Estimated by a model fitted to DFT

Calculations on the Li(110)–MgF2(110) interface with ML-predicted r2SCAN+rVV10 (remark: this method failed a lab check: a work of adhesion's change between two substrates) yield a W_sep of 0.81 J m⁻².
With ML-predicted r2SCAN+rVV10, we obtain for rhombohedral As(0001)/rhombohedral SnSb2Te4(0001) (remark: this method failed a lab check: work of separation) a W_sep of 0.26 J m⁻².
Calculations on tetragonal FePt(100)/cubic LaZn(100) with ML-predicted r2SCAN+rVV10 yield a W_sep of 3.67 J m⁻².
Calculations on orthorhombic Cu2SnTe3(010)/monoclinic TiO(20-1) with ML-predicted r2SCAN+rVV10 yield a W_sep of 1.57 J m⁻².
With ML-predicted r2SCAN+rVV10, we obtain for cubic KBr(100)/cubic Na2S(110) a W_sep of 0.25 J m⁻².
Calculations on bcc V(110)/AlB2-type ThNi2(0001) with ML-predicted r2SCAN+rVV10 yield a W_sep of 5.09 J m⁻².
With ML-predicted r2SCAN+rVV10, we obtain for Pm-3n Mo3Ge(100) on P-3m1 Ta2C(10-10) a W_sep of 5.59 J m⁻².
Calculations on orthorhombic ScGe(111)/body-centered tetragonal In(110) with ML-predicted r2SCAN+rVV10 yield a W_sep of 1.27 J m⁻².